ML-r²SCAN+rVV10 gives PtSe<sub>2</sub> monolayer/NbS<sub>2</sub> a W<sub>ad</sub> (unrelaxed) of 0.32 J/m^2.
ML-r²SCAN+rVV10 gives monolayer SnSe on VTe2 a W<sub>ad</sub> (unrelaxed) of 0.37 J/m^2.